| Formula | Space group | System | Method | Result |
|---|---|---|---|---|
| SiGeO4 | R-3 | (0001) surface, from the bulk band edges | ML-HSE06 | conduction band minimum below the vacuum level 3.37 eV |
| RuRh3Mg4 | No. 123 | - | ML-r2SCAN | stiffness coefficient c44 88.1 GPa |
| FeC2(PO4)3 | R-3c | - | ML-r2SCAN+U shifted to the HSE06 gap | refractive index along the c axis at 589 nm 1.70 |
| Hf2ZrMn | No. 123 | - | ML-r2SCAN | lightness (L*) 79.1 |